# Surrogate-model predictions for materials that may not exist (not simulated directly)

Calculations on Sr2Ga2Te5 (Cc) with ML-r2SCAN yield a mean electron mass of 0.53 m_e.
With ML-HSE06 with spin–orbit coupling, we obtain for the interface of AlGaSb (75% Al) with InAsP (18.75% P), pseudomorphic on GaSb(001) (remark: this method failed a lab check) an electron barrier from the first layer into the second of -1.31 eV.
With ML-r2SCAN, we obtain for intermetallic Pr2AgAu (P21/m) a plasma frequency of 3.31 eV.
With ML-HSE06, we obtain for a Cr_Hf center in Hf2ON2 (P1) (remark: further charges may be stable) a transition level above valence band (+1/0) of 0.35 eV.
With ML-HSE06, we obtain for a Nd_i center in NdPa3Mn9BrO19 (I4) (remark: further charges may be stable; 4f levels left out) a transition level above valence band (0/-1) of 2.56 eV.
With ML-r2SCAN, we obtain for the (10-17) surface of TlAg2RhF6 (R-3) (from the bulk band edges) an ionization energy of 5.96 eV.
With ML-r2SCAN, we obtain for the (110) surface plane of Ge8N (Fm-3m) a surface energy of 0.81 J/m2.
With ML-r2SCAN, we obtain for CuSiAg6Mo2O10 (I4/mmm) a plasma frequency of 2.05 eV.
Calculations on TiRh3 on 3C-SiC(001) with ML-r2SCAN yield an interface energy of 1.38 J/m².
With ML-r2SCAN+rVV10 on a learned potential's paths, we obtain for migration of the Cs vacancy in dicesium trisulfide (Cmc21) (ion charge: 1, path: the easiest) a migration barrier of 0.33 eV.
With an ML model of a dielectric-dependent hybrid with spin–orbit coupling, we obtain for the interface of KNbO3 with AgSbO3, pseudomorphic on PbTiO3(001) (remark: this method failed a lab check) a hole barrier from the first layer into the second of -0.60 eV.
With ML-r2SCAN+rVV10, we obtain for LiAuI4 (lithium gold iodide) (C2/c) a hole mass of 1.38 m_e.